Estimated by a model fitted to DFT

Task: estimate the surrogate HSE06 result for the F_O-Na_i complex in baddeleyite-type HfO2.
Answer: stabilization energy of the pair in F_O(0) + Na_i(-1) → F_O–Na_i(-1) 0.62 eV